Estimated by a model fitted to DFT

Calculations on Cmmm Nb5B6(010) on Pnma Pt3Ge2(100) with surrogate r2SCAN+rVV10 yield a work of separation of 4.4 J/m².